Machine-learning estimates for possibly hypothetical materials

ML-r²SCAN run on Te5Np3Ge6(100) slab [P1] finished: surface energy γ = 0.44 J/m^2
ML-GGA-PBEsol run on Ta2HfN(102) slab [P4/nmm] finished: surface energy γ = 2.52 J/m^2
ML-r²SCAN run on Zr2Sc3YN6(100) slab [C2/m] finished: surface energy γ = 1.35 J/m^2
ML-r²SCAN run on Nb3S4 [P63/m], (10-10) surface finished: surface energy γ = 0.78 J/m^2
ML-r²SCAN run on K3La2V4O12 [Cmmm], (021) surface finished: surface energy γ = 0.84 J/m^2
ML-r²SCAN+rVV10 run on AuK3Te(201) slab [Pnma] finished: surface energy γ = 0.28 J/m^2
ML-r²SCAN run on BeNi2Mo4Cr(112) slab [P4/mmm] finished: surface energy γ = 2.70 J/m^2
ML-r²SCAN run on PoBi2Sb4AsSe3(110) slab [P-43m] finished: surface energy γ = 0.19 J/m^2
ML-r²SCAN run on FeNaCs2F6(210) slab [Fm-3m] finished: surface energy γ = 0.42 J/m^2
ML-r²SCAN run on Sr9Zr2Te4PtSe8(10-1) slab [P21/m] finished: surface energy γ = 0.36 J/m^2
ML-r²SCAN run on PdRaO2(100) slab [Pbcn] finished: surface energy γ = 0.69 J/m^2
ML-r²SCAN run on Ga4Si3O12(101) slab [Pnma] finished: surface energy γ = 1.03 J/m^2
ML-GGA-PBEsol run on Sc2Ga3BAs5 [P-3m1], (0001) surface finished: surface energy γ = 0.38 J/m^2
ML-r²SCAN run on GdRhIn2 [Cmcm], (011) surface finished: surface energy γ = 1.09 J/m^2
ML-GGA-PBEsol run on ZnPd2(20-21) slab [P-62m] finished: surface energy γ = 1.63 J/m^2
ML-r²SCAN+rVV10 run on V6Te18Mo9Ir6Pt2(221) slab [Cmmm] finished: surface energy γ = 0.78 J/m^2
ML-r²SCAN run on BaSi6ON8 [Imm2], (103) surface finished: surface energy γ = 2.12 J/m^2
ML-r²SCAN+rVV10 run on W2Pa3Si3C(10-10) slab [P63/mcm] finished: surface energy γ = 2.30 J/m^2
ML-r²SCAN run on Zr2TaNb2BSbN4 [P4/mmm], (001) surface finished: surface energy γ = 0.11 J/m^2
ML-r²SCAN run on BiSr2N2(211) slab [P4/mbm] finished: surface energy γ = 0.46 J/m^2
ML-r²SCAN+U run on Sn2MnSbO8(010) slab [Cmmm] finished: surface energy γ = 0.97 J/m^2
ML-r²SCAN run on Tl3ReO5 [P212121], (001) surface finished: surface energy γ = 0.16 J/m^2
ML-r²SCAN+rVV10 run on BiAgKRb(211) slab [Amm2] finished: surface energy γ = 0.37 J/m^2
ML-r²SCAN run on Sn2AgLi3S6(010) slab [P-1] finished: surface energy γ = 0.33 J/m^2